Estimated by a model fitted to DFT

A carbon atom at an interstitial site beside a titanium atom occupying a silicon site in 4H-SiC was studied in ML-estimated HSE06, where its fixed-charge binding energy (q = +2) equals 0.91 eV.
Within ML-HSE06, the Re_Hf-V_O pair in baddeleyite-type HfO2 is found to have a binding energy in the neutral charge state of 0.93 eV.